Properties predicted by machine learning for real and hypothetical materials

When trigonal Ta2C(01-11) on top of tetragonal TlAlF4(001) is calculated with ML-r2SCAN+rVV10 with HSE06 band edges (remark: this method failed a lab check), the n-SBH is 1.95 eV.
When Fe5Ge3O12 (Fdd2) is calculated with ML-r2SCAN+U and HSE06, the static dielectric constant is 13.9.